Every entry in this file is a machine-learned estimate of what the listed functional would return, not a calculated or measured result. Some random noise has been added.

For reference, the estimated HSE06 complex binding energy (sum of the two neutral formation energies minus that of the neutral pair) for one Ca atom in place of a host N atom and the C-on-Si substitution on neighbouring sites in orthorhombic Si2N2O is 3.0 eV.
For the complex binding energy (sum of the two neutral formation energies minus that of the neutral pair) of a single F atom replacing S as a nearest neighbour of P on the S sublattice in bulk 2H-MoS2, estimated HSE06 yields 1.31 eV.
Question: For the Sb-on-S substitution with Bi substituting for S as its nearest neighbour in bulk 2H-WS2 (remark: all defects neutral), what is the pair binding energy in estimated HSE06? Answer: -0.46 eV.
System: the In_Zn substitutional defect as a nearest neighbour of a single Br atom replacing O in ZnO (P63mc); functional: estimated HSE06; pair binding strength (energy by which the neutral pair lies below its separate neutral constituents): 0.4 eV.
Going by estimated HSE06, the binding energy (separated minus paired, all defects neutral) for a pair of adjacent defects in CeO2 comprising a single Se atom replacing O and an extra vanadium atom between lattice sites should be -0.1 eV.
In the case of P occupying one O site as a nearest neighbour of a single H interstitial in SrTiO3 (I4/mcm), the binding energy (energy released when two neutral defects form a neutral pair) from estimated HSE06 is 2.9 eV.
Our estimated HSE06 estimate of the defect-pair binding energy for Te on the S sublattice adjacent to one Zn atom in an interstitial position in ZnS (remark: all defects neutral) is 0.3 eV.
Going by estimated HSE06, the pairing energy (isolated neutral defects minus neutral pair, positive if bound) for the first-neighbour pair formed by a single N atom replacing C and one Cl atom in place of a host C atom in SiC (F-43m) should be 1.5 eV.
For a complex of As at a site normally held by S and a vacancy left by a missing Mo atom at nearest-neighbour separation in monolayer MoS2, estimated HSE06 gives the association energy (energy released on pairing, with all species neutral) as 1.8 eV.
Note that the estimated HSE06 pairwise binding energy for a pair of adjacent defects in rhombohedral LaAlO3 comprising Bi occupying one O site and one Fe atom in place of a host Al atom (remark: all defects neutral) is 1.3 eV.
Estimated complex binding energy (sum of the two neutral formation energies minus that of the neutral pair) for a single W interstitial with the Fe interstitial as its nearest neighbour in GaP (estimated HSE06): 0.9 eV.
In the case of MoS2 (P63/mmc) containing interstitial Sc and a single Ru atom replacing Mo as nearest neighbours, the neutral-pair binding energy (positive when the pair is more stable than its separate neutral parts) from estimated HSE06 is 1.06 eV.
Entry for the Co_Hf substitutional defect and the F_i defect side by side in HfSiO4 (remark: all defects neutral): estimated HSE06 binding energy = 1.3 eV.
[estimated HSE06] The pair stabilization energy (energy saved by combining two neutral defects into a neutral complex) for hexagonal La2O3 containing the Fe-on-La substitution and the Cr interstitial as nearest neighbours is 3.73 eV.
For the pair dissociation energy (energy needed to split the neutral pair into isolated neutral defects) for the nearest-neighbour configuration of one Ga atom in place of a host Si atom and the Cu-on-Si substitution in HfSiO4 (I41/amd), the estimated HSE06 value is 0.10 eV.
Evaluating the complex binding energy (sum of the two neutral formation energies minus that of the neutral pair) for the B_Be substitutional defect and a single B atom replacing Be in adjacent positions in the BeO (P63mc) lattice with estimated HSE06 gives 1.8 eV.
The estimated HSE06 prediction for the defect-pair binding energy (all species neutral, positive for attraction) of W at a site normally held by Si paired with an empty O lattice site at nearest-neighbour distance in Si2N2O is 3.0 eV.
